Estimates, from a fitted model

ML-estimated Debye temperature [K]:
Sr0.4925Ca0.4925Ba0.007TaO2.91, 427
RbNi, 121
AlErO3, 598
Sr3Sn2As4, 243
SrP4 (Cc), 279
F, 157
Ca3.7Ce0.3Bi3, 187
Ti2Pt3, 284